Li5NpO4 (lithium neptunium oxide) in Immm | ML-r2SCAN | formation enthalpy: -2.33 eV per atom
amorphous Ag74P17Ti9 oxide | ML-r2SCAN (remark: a learned potential made the glass) | static dielectric constant: 15.1
Sc6WO12 in C2/m | ML-r2SCAN | average linear thermal expansivity at T = 300 K: 7.0 ppm/°C
film of SrSe(100) on Rb2PtCl6(100) | ML-r2SCAN+rVV10 with HSE06 band edges | barrier height for holes going from the film to the substrate: 2.01 eV
intermetallic RbHfBi in I4/mmm | ML-r2SCAN+rVV10 | rigidity modulus: 13.3 GPa
Cu2WS4(001)/InAs(110) interface | ML-r2SCAN+rVV10 (remark: this method failed a lab check) | work of interfacial separation: 0.22 J m-2
TiN(100)/Ge(110) interface | ML-r2SCAN+rVV10 (remark: this method failed a lab check) | work of interfacial separation: 1.15 J m-2
intermetallic Mn2Sc8Sn in C2/m | ML-HSE06 | predicted energy gap: 0.00 eV